Machine-learning estimates, not calculations

formula  method  remark  interfacial work of separation [J/m²]
HgCdO2(11-1)/MgNb2O6(010) interface  ML-estimated r²SCAN+rVV10  -  1.12
Bi(0001) deposited on lithiophosphate-type Li3PO4(010)  ML-estimated r²SCAN+rVV10  this method failed a lab check: a work of adhesion's change between two substrates  0.26
ZrTe2(0001)/Nd2O2S(0001) interface  ML-estimated r²SCAN+rVV10  this method failed a lab check: work of separation  0.56
Nb(110) on TiSi(210) (FeB structure)  ML-estimated r²SCAN+rVV10  this method has passed no lab check, and failed one on pairs that react  3.68